Learned estimates of DFT results for real and hypothetical materials:

When Na2Mg2AsSb (space group No. 99) is calculated with ML-r2SCAN, the effective hole mass is 0.57 m0. We ran ML-r2SCAN on a learned potential's paths on Vac_Cs migration in CsNa2P11 (space group No. 155) (ion charge: 2, path: the easiest) and found that its migration energy is 0.67 eV. When Nb7VSb14S2 (space group No. 82) is calculated with ML-r2SCAN, the E_f is -0.34 eV/atom. When Sr2TiTeO6 (space group No. 12) is calculated with ML-r2SCAN (remark: without LO-TO splitting), the highest phonon wavenumber at q = 0 (without LO–TO splitting) is 753 cm⁻¹. When (NO)(IOF4) (space group No. 62) is calculated with ML-r2SCAN+rVV10, the effective hole mass is 6.1 m0. When CrCo31C16 (space group No. 217) is calculated with ML-HSE06, the estimated band gap is 0.00 eV. When the Ba3HoHgSb3Se8F4 (110) surface (space group No. 5) is calculated with ML-r2SCAN (remark: 4f levels left out), the ionization potential (IP) is 5.24 eV. We ran ML-r2SCAN with hybrid band edges on an amorphous Zr0.6Sc0.4O1.8 gate dielectric on Ge7Sn (remark: a learned potential made the glass; this method failed a lab check) and found that its conduction band offset (CBO, Zr0.6Sc0.4O1.8 relative to Ge7Sn) is 2.75 eV. We ran ML-r2SCAN+rVV10 on amorphous Ge33As7Te53Se7 (remark: a learned potential made the glass) and found that its formation energy E_f is 0.04 eV/atom. When P-4m2 InGaAs2(100) [zincblende (110)] on P6/mmm HfB2(11-20), fit 3 is calculated with ML-r2SCAN+rVV10 (remark: this method failed a lab check), the work of separation is 2.22 J m⁻². When NaLi5Nb2Zr8O24 (space group No. 1) is calculated with ML-HSE06, the estimated band gap is 5.02 eV. We ran ML-r2SCAN+rVV10 with HSE06 band edges on a Bi2MoO6(110)/Ca3VN3(100) heterostructure and found that its valence-band offset (Bi2MoO6 minus Ca3VN3) is -2.51 eV. We ran ML-r2SCAN+rVV10 with HSE06 band edges on a HfTe2(0001)/KPrO2(10-14) stack (remark: this method failed a lab check; 4f levels left out) and found that its Schottky barrier to the conduction band is 4.08 eV. When the Ga0.125In0.875As/In0.3125Al0.6875As0.3125Sb0.6875 heterojunction, (001) orientation, at the in-plane lattice constant of InP is calculated with ML-HSE06 + SOC (remark: this method failed a lab check), the conduction-band offset (In0.3125Al0.6875As0.3125Sb0.6875 minus In0.875Ga0.125As) is 1.12 eV. We ran ML-HSE06 + SOC on the GaP0.1875As0.8125/Sn0.0625Ge0.9375 heterojunction, (110) orientation, at the in-plane lattice constant of In0.3125Al0.6875P (remark: this method failed a lab check) and found that its conduction-band offset (Ge0.9375Sn0.0625 minus GaAs0.8125P0.1875) is -0.36 eV. We ran ML-r2SCAN and r2SCAN+rVV10 on NaAlP2S6 (space group No. 5) and found that its static ε_r is 7.9. We ran ML-r2SCAN on MgZr14Zn5Ru (space group R-3m) and found that its shear modulus μ is 43.0 GPa. When BaMgGa2Sn2 (space group P-3m1) is calculated with ML-r2SCAN, the bulk resistivity at room temperature is 44.9 μΩ·cm. We ran ML-r2SCAN+U on Ta4Al3Zn3CrO19 (space group P1) and found that its shear modulus μ is 96 GPa. When a WC(11-20)/Ba2ZnBi2(010) stack is calculated with ML-r2SCAN+rVV10 with HSE06 band edges (remark: this method failed a lab check), the Schottky barrier to the conduction band is 0.10 eV. When a neutral Sc vacancy defect (Vac_Sc) in ScNbB3 (space group No. 63) (Sc-rich) is calculated with ML-r2SCAN, the defect formation enthalpy ΔH_f is 4.76 eV. We ran ML-r2SCAN on the Fe3BSb (10-10) surface (space group No. 194) and found that its work function is 4.60 eV. We ran ML-r2SCAN on amorphous B42Si33Al18P7 oxide (remark: a learned potential made the glass) and found that its dielectric constant κ (static) is 4.02. We ran ML-r2SCAN with HSE06 band edges on Mo3Ga on GaAs(001) (remark: this method failed a lab check) and found that its Schottky barrier to the conduction band is 0.65 eV.